# Learned estimates of DFT results for real and hypothetical materials (not simulated directly)

When amorphous Al$_3$B is calculated with ML-r2SCAN (remark: a learned potential made the glass; the modulus is about 15% above a fully relaxed glass's), the Young's modulus is 104 GPa.

When monoclinic GeLi$_4$Se$_6$Si(100) in #14 is calculated with ML-r2SCAN, the surface energy is 0.23 J/m2.

We ran ML-r2SCAN+rVV10 on monoclinic Al$_2$RbTe$_3$Tl(001) in #12 and found that its ionization potential is 3.82 eV.

When triclinic Cr$_2$In$_2$O$_{15}$Ti$_2$V$_2$ in #2 is calculated with ML-r2SCAN+U, the electron effective mass is 4.9 m_e.